Values estimated by a neural network for known or invented materials (not simulated directly).

Ca2ScAsSi2O10 (P-1, triclinic)
functional: ML-PBE0
total (electronic + ionic) dielectric constant: 11.9

KTa4Mn3Mo2O20 (Pnma, orthorhombic)
functional: ML-HSE
predicted band-gap energy: 2.12 eV

interface between Re(0001) and Y2O3(110)
functional: ML-r2SCAN+rVV10 with HSE06 band edges
φBn: 2.15 eV

zirconium pyroarsenate (ZrAs2O7) (Pnnm, orthorhombic)
functional: ML-r²SCAN
mean linear CTE at 300 K: 1.8 ×10⁻⁶ K⁻¹

K3Al2BF18 (Pbam, orthorhombic)
functional: ML-r²SCAN
predicted band-gap energy: 3.15 eV

CsVSe2 (P-1, triclinic)
functional: ML-r²SCAN
valence-band hole effective mass: 6.7 m_0

ScAlSi2 (P3m1, trigonal)
functional: ML-r²SCAN
B0: 89 GPa

CoCu6Bi24Pd2Rh3(010) (Imm2, orthorhombic)
functional: ML-r2SCAN+rVV10
surface formation energy: 0.65 J m-2

ErNbP2 (P63/mmc, hexagonal)
functional: ML-HSE
remark: 4f levels left out
predicted band-gap energy: 0.00 eV

NiGaO2 (Pna21), Ni and Ga on each other's sites, charge: 0
functional: ML-r²SCAN
defect formation energy E_form of a closely spaced antisite pair: 0.91 eV

I4/mcm Hf2Si(001) on C2/m Ni3Sn4(001)
functional: ML-r2SCAN+rVV10
remark: this method failed a lab check
W_sep: 3.47 J m-2

Fe0.66Co0.12B0.22 glass
functional: ML-r²SCAN
remark: a learned potential made the glass
ρ: 7.46 g/cc

Mn4Cr9P6O30 (P-1)
functional: ML-r2SCAN+U
conduction-band effective mass: 12.9 m_0

DyTmGePt (Pn-3)
functional: ML-r²SCAN
electron-phonon resistivity at 300 K: 55 uOhm cm

platinum disulfide (PtS2) (P-3m1, trigonal), point defect Ta(i)
functional: ML-r2SCAN+rVV10 with HSE06 band edges
remark: further charges may be stable
(+/0) CTL above the VBM: 0.93 eV

C12H12N2O8S (P-1, triclinic)
functional: ML-r2SCAN+rVV10
modulus of rigidity (G): 6.8 GPa

magnesium hydride (MgH2) (P42/mnm, tetragonal)
functional: ML-HSE
electronic part of the relative permittivity (εel): 3.56

Co0.44Fe0.3Ga0.26 glass
functional: ML-r²SCAN
remark: a learned potential made the glass; the modulus is about 15% above a fully relaxed glass's
E-modulus: 137 GPa

KZr2N3 (R3m, rhombohedral), point defect Zr(N)
functional: ML-r2SCAN with HSE06 band edges
remark: further charges may be stable
(+/0) CTL above the VBM: 1.97 eV

PbTiO3/K0.5Ag0.5NbO3 on K0.5Ag0.5NbO3(001)
functional: an ML model of a dielectric-dependent hybrid + SOC
remark: this method failed a lab check
valence band step from K0.5Ag0.5NbO3 to PbTiO3: 0.70 eV

diamond(001) covered by V2B3
functional: ML-r2SCAN with HSE06 band edges
remark: this method failed a lab check
φBn: 4.22 eV

CaSn2 (Cmmm, orthorhombic)
functional: ML-r²SCAN
B0: 43.2 GPa

Na2Ca5Dy2Se8S (R-3m, rhombohedral), point defect Mg(Dy)
functional: ML-DD-RSH-CAM
remark: further charges may be stable; 4f levels left out
(0/-) CTL above the VBM: 0.51 eV

C13H13AgN4O3S (P-1)
functional: ML-r2SCAN+rVV10
conduction-band effective mass: 6.2 m_0